Surrogate-model predictions

At the ML-predicted r2SCAN+rVV10 level, Fm-3m Fe3Si(100) on Fm-3m Ba2MgWO6(100) (remark: this method failed a lab check: work of separation) shows an interfacial work of separation of 3.43 J m-2.

According to ML-predicted r2SCAN+rVV10, Mg(0001) on Li-ended LiAlO2(101) (γ-LiAlO2 structure) (remark: this method failed a lab check: a work of adhesion's change between two substrates) has an interfacial work of separation of 0.59 J m-2.

According to ML-predicted r2SCAN+rVV10, the bcc tantalum(110)/orthorhombic nickel ferrite (100) [spinel (110)] interface (remark: this method failed a lab check: work of separation) has an interfacial work of separation of 3.28 J m-2.

At the ML-predicted r2SCAN+rVV10 level, the tetragonal Hf5Te4(110)/trigonal Ni2In3(0001) interface shows an interfacial work of separation of 1.11 J m-2.

According to ML-predicted r2SCAN+rVV10, P-3m1 Tm2O2S(0001) on P63/m Si3N4(0001) has an interfacial work of separation of 3.46 J m-2.

According to ML-predicted r2SCAN+rVV10, the trigonal zirconium ditelluride (0001)/rhombohedral RbSmS2(11-20) interface (remark: this method failed a lab check: work of separation) has an interfacial work of separation of 0.32 J m-2.

According to ML-predicted r2SCAN+rVV10, the cubic neodymium monoselenide (100)/cubic iron(110) interface has an interfacial work of separation of 2.17 J m-2.

At the ML-predicted r2SCAN+rVV10 level, the tetragonal Pt3Ge(112)/tetragonal Hf5Te4(110) interface shows an interfacial work of separation of 2.41 J m-2.

According to ML-predicted r2SCAN+rVV10, the cubic Sc3InN(110)/rhombohedral NaScO2(10-14) interface (remark: this method failed a lab check: work of separation) has an interfacial work of separation of 1.09 J m-2.

At the ML-predicted r2SCAN+rVV10 level, the orthorhombic Pt3Ge2(001)/hexagonal lithium phosphide (0001) interface (remark: this method failed a lab check: work of separation) shows an interfacial work of separation of 1.17 J m-2.

According to ML-predicted r2SCAN+rVV10, iridium(111) bonded to vanadium nitride (110) (remark: this method has passed no lab check, and failed one on pairs that react) has an interfacial work of separation of 3.65 J m-2.

At the ML-predicted r2SCAN+rVV10 level, I4/mcm Hf2Si(001) on Pm-3n V3Si(100) shows an interfacial work of separation of 4.47 J m-2.